Machine-learning estimates, not calculations

ML-r2SCAN+rVV10 gives a film of hexagonal AlB2(10-12) on cubic AuZn(110) a work of separation of 2 J/m². ML-r2SCAN+rVV10 gives a film of fcc Pd(111) on cubic Laves phase YPt2(110) a work of separation of 3.6 J/m². ML-r2SCAN+rVV10 gives a film of cubic InAs(100) on δ-ZnCl2(010) a work of separation of 0.9 J/m². ML-r2SCAN+rVV10 predicts that a film of AlB2-type YSi2(11-20) on orthorhombic RuB2(100) has a work of separation of 2.4 J/m². ML-r2SCAN+rVV10 predicts that a film of rhombohedral Bi3Se4(0001) on cubic ThN(100) has a work of separation of 1.9 J/m². ML-r2SCAN+rVV10 predicts that a film of orthorhombic TiSi(210) on cubic V3Sb(100) has a work of separation of 3.7 J/m². ML-r2SCAN+rVV10 gives a film of C49 ZrSi2(010) on orthorhombic SiSe2(010) (remark: this method failed a lab check: work of separation) a work of separation of 1.3 J/m². ML-r2SCAN+rVV10 predicts that a film of cubic Mo3Ga(100) on bcc Cr(100) has a work of separation of 4.1 J/m². ML-r2SCAN+rVV10 predicts that Im-3m Cs(110) on Pm-3m TbMg(110) has a work of separation of 0.3 J/m². ML-r2SCAN+rVV10 gives Fd-3m HfMo2(100) on Cmcm DyCl3(001) (remark: this method failed a lab check: work of separation) a work of separation of 1.3 J/m². ML-r2SCAN+rVV10 predicts that W(110) on ZnF2(100) (rutile structure) (remark: this method has passed no lab check, and failed one on pairs that react) has a work of separation of 1.6 J/m². ML-r2SCAN+rVV10 predicts that P-421c Pd4Se(100) on P2/c YTaO4(001) (remark: this method failed a lab check: work of separation) has a work of separation of 1.2 J/m². ML-r2SCAN+rVV10 predicts that Zn(0001) on top of B-terminated HfB2(0001) (aluminium diboride structure) (remark: this method has passed no lab check, and failed one on pairs that react) has a work of separation of 2.3 J/m². ML-r2SCAN+rVV10 gives a film of cubic RhSi(100) on cubic ZrB12(100) a work of separation of 2.6 J/m². ML-r2SCAN+rVV10 gives a film of monoclinic Pt3Si(10-1) on antifluorite Rh2P(110) a work of separation of 3 J/m². ML-r2SCAN+rVV10 gives Im-3m Fe(111) on Cmcm TiSi2(010) a work of separation of 4.7 J/m². ML-r2SCAN+rVV10 gives Pm-3m TbHg(111) on P4/mmm TaRu(110) a work of separation of 3.2 J/m². ML-r2SCAN+rVV10 predicts that Cmce Ga(001) on P21/m PbTi3O7(100) (remark: this method failed a lab check: work of separation) has a work of separation of 0.7 J/m². ML-r2SCAN+rVV10 predicts that a film of cubic CoSi(100) on cubic ScAuSn(100) (remark: this method failed a lab check: work of separation) has a work of separation of 2.7 J/m². ML-r2SCAN+rVV10 predicts that CoAl(110) on top of Ru-terminated RuSi(111) (caesium chloride structure) (remark: this method has passed no lab check, and failed one on pairs that react) has a work of separation of 3.6 J/m². ML-r2SCAN+rVV10 predicts that a film of bcc Nb(100) on cubic TmAu(110) has a work of separation of 2.9 J/m². ML-r2SCAN+rVV10 predicts that a film of rhombohedral CsGeI3(11-20) on cubic InP(110) has a work of separation of 0.3 J/m². ML-r2SCAN+rVV10 gives P42/mnm CoGa3(001) on P63/mmc Zr(0001) a work of separation of 3.6 J/m². ML-r2SCAN+rVV10 predicts that P4/nmm ZrSiS(001) on Cmcm CsCuO(110) (remark: this method failed a lab check: work of separation) has a work of separation of 0.3 J/m². ML-r2SCAN+rVV10 gives a film of cubic Y2Ti2O7(100) on cubic SrO(100) a work of separation of 1.3 J/m². ML-r2SCAN+rVV10 gives a film of hexagonal PtSn(10-10) on trigonal CaMg2Bi2(0001) (remark: this method failed a lab check: work of separation) a work of separation of 1.5 J/m². ML-r2SCAN+rVV10 gives a film of cubic TiPtSn(110) on perovskite GdGaO3(100) a work of separation of 1.8 J/m². ML-r2SCAN+rVV10 predicts that a film of CsCl-type NdCd(100) on β-Ta2N(10-10) has a work of separation of 3.2 J/m². ML-r2SCAN+rVV10 predicts that a film of hexagonal AlB2(10-11) on tetragonal GeO2(100) (remark: this method failed a lab check: work of separation) has a work of separation of 1.4 J/m². ML-r2SCAN+rVV10 gives Li(110) on top of MgWO4(010) (wolframite structure) (remark: this method failed a lab check: a work of adhesion's change between two substrates) a work of separation of 1.2 J/m². ML-r2SCAN+rVV10 predicts that a film of orthorhombic PdGe(101) on cubic VH2(111) has a work of separation of 1.7 J/m². ML-r2SCAN+rVV10 predicts that a film of cubic FeCo(110) on orthorhombic BaBr2(100) (remark: this method failed a lab check: work of separation) has a work of separation of 0.7 J/m².